AgSr(BF$_{4}$)(SO$_{4}$) [Pmmn], (1 1 0) face | ML-r2SCAN | IP 6.48 eV
CsRbGa$_{2}$Sb$_{4}$ [P2$_{1}$], (0 1 0) face | ML-r²SCAN+rVV10 | IP 2.95 eV
Tl$_{5}$S$_{2}$I [I4/mcm], (0 0 1) face | ML-r²SCAN+rVV10 | IP 4.60 eV
Sr$_{2}$B$_{3}$F$_{13}$ [P$\bar{1}$], (1 $\bar{1}$ 1) face | ML-r2SCAN | IP 9.65 eV
NiNb$_{2}$O$_{6}$ [P2$_{1}$/c], (0 1 2) face | ML-r2SCAN | IP 7.10 eV
CsCd$_{8}$Cu$_{3}$Se$_{4}$S$_{10}$ [P2$_{1}$/c], (1 3 0) face | ML-r2SCAN | IP 4.72 eV
Ti2Nb2F13 [P-1], (001) surface | ML-r2SCAN | IP 4.55 eV
Tl$_{2}$SrCl$_{4}$ [P2$_{1}$/m], (1 0 $\bar{1}$) face | ML-r²SCAN+rVV10 | IP 6.22 eV
SrB$_{4}$S$_{7}$ [Pmn2$_{1}$], (0 1 0) face | ML-r2SCAN | IP 5.19 eV
HgZn$_{2}$BeS$_{4}$ [P1], (0 1 1) face | ML-r²SCAN+rVV10 | IP 6.34 eV
Li$_{3}$PaO$_{4}$ [I4/mmm], (1 0 0) face | ML-r2SCAN | IP 4.76 eV
MnTiSiO$_{5}$ [P$\bar{1}$], (1 0 2) face | ML-r²SCAN+U | IP 6.31 eV
Na$_{2}$SnN$_{2}$ [P$\bar{3}$m1], (10$\bar{1}$1) face | ML-r2SCAN | IP 3.03 eV
Sr$_{2}$SeCl$_{2}$ [R$\bar{3}$m], (0001) face | ML-r²SCAN+rVV10 | IP 6.87 eV
Na$_{3}$Be$_{2}$ZnAs$_{3}$ [Cmcm], (0 0 1) face | ML-r2SCAN | IP 2.39 eV
TlGaS$_{2}$ [R$\bar{3}$m], (11$\bar{2}$6) face | ML-PBEsol | IP 5.11 eV
C$_{14}$H$_{18}$BrNO$_{3}$S [P$\bar{1}$], (0 1 1) face | ML-r2SCAN | IP 5.71 eV
MgInGaO$_{4}$ [I$\bar{4}$], (1 0 0) face | ML-r2SCAN | IP 6.88 eV
NiTiO$_{3}$ [R$\bar{3}$], (0001) face | ML-r²SCAN+U | IP 5.81 eV
Na2HgGeO4 [I-4], (101) surface | ML-r2SCAN | IP 5.32 eV
MgSO$_{4}$ [F$\bar{4}$3m], (1 1 0) face | ML-r²SCAN+rVV10 | IP 8.03 eV
Cs$_{2}$MgZn$_{2}$Si$_{2}$H$_{10}$ [C2/c], (1 1 1) face | ML-r2SCAN | IP 4.18 eV
Na$_{2}$ZnO$_{2}$ [P2$_{1}$/c], (1 0 1) face | ML-r2SCAN | IP 3.70 eV
RbPH$_{2}$ [C2/c], (0 1 0) face | ML-r²SCAN+rVV10 | IP 3.81 eV